Machine-learning estimates, not calculations

beta-Ga2O3 (space group C2/m), C on O's site next to O on Ga's site by ML-HSE06 (remark: shallow levels aren't counted) -> ε(+3/+2) referenced to the valence band edge 2.2 eV
fluorite CeO2, Li interstitial with B on the Ce sublattice as its nearest neighbour by ML-estimated HSE06 (remark: shallow levels aren't counted) -> thermodynamic charge transition level (+2/+1) from the valence band 0.78 eV
polar orthorhombic HfO2, nitrogen at an oxygen site paired with a missing oxygen atom by estimated HSE06 (remark: shallow levels aren't counted) -> -1/-3 charge-state transition energy above the VBM 5.55 eV
wurtzite GaN (space group P63mc), Ga on N's site next to Sb on Ga's site by ML-predicted HSE06 (remark: shallow levels aren't counted) -> +4/+3 level relative to the VBM 0.43 eV
m-ZrO2, substitutional Te on the O sublattice paired with substitutional Ti on the Zr sublattice by surrogate HSE06 (remark: shallow levels aren't counted) -> transition level above valence band (+2/0) 1.98 eV
4H-SiC, nearest-neighbor pair of Sn at a Si site and Mg at a Si site by ML-predicted HSE06 (remark: shallow levels aren't counted) -> thermodynamic charge transition level (+1/0) from the valence band 0.27 eV
zinc-blende GaAs, N_As-Sr_Ga complex by surrogate HSE06 (remark: shallow levels aren't counted) -> transition level above valence band (0/-1) 0.11 eV
rock-salt MgO, C_O-Cu_Mg pair by ML-HSE06 (remark: shallow levels aren't counted) -> transition level above valence band (0/-1) 3.25 eV
Hf0.5Zr0.5O2 in hafnia's polar orthorhombic form, with Hf and Zr in alternate (001) planes, Ba on Zr's site next to a vacancy of Hf by surrogate HSE06 (remark: shallow levels aren't counted) -> transition level above valence band (0/-1) 1.57 eV
wurtzite ZnO, single P atom replacing O with substitutional Al on the Zn site as its nearest neighbour by surrogate HSE06 (remark: shallow levels aren't counted) -> +2/+1 level relative to the VBM 0.41 eV
quartz-type GeO2, Al_Ge substitutional defect and Sr at a site normally held by Ge side by side by ML-predicted HSE06 (remark: shallow levels aren't counted) -> location of ε(+1/0) above the valence band edge 1.31 eV
tetragonal rutile SnO2, nearest-neighbor pair of Si replacing a Sn atom and a Be atom occupying a Sn site by ML-estimated HSE06 (remark: shallow levels aren't counted) -> transition level above valence band (0/-1) 1.32 eV
α-quartz SiO2, B on Si's site next to P on O's site by estimated HSE06 (remark: shallow levels aren't counted) -> location of ε(0/-1) above the valence band edge 4.76 eV
InGaZnO4 (space group P2/m), complex of Sc occupying one Ga site and the W-on-In substitution at nearest-neighbour separation, an ordered alloy by estimated HSE06 (remark: shallow levels aren't counted) -> +2/+1 ionization level above the VBM 2.6 eV
Si2N2O (space group Cmc21), substitutional Cl on the O site in the first coordination shell of the As-on-O substitution by ML-HSE06 (remark: shallow levels aren't counted) -> 0/-2 level relative to the VBM 4.93 eV
tungstenite (WS2) (space group P63/mmc), substitutional C on the W site with a single Ni interstitial as its nearest neighbour by estimated HSE06 (remark: shallow levels aren't counted) -> ε(0/-1) above the valence band maximum 0.75 eV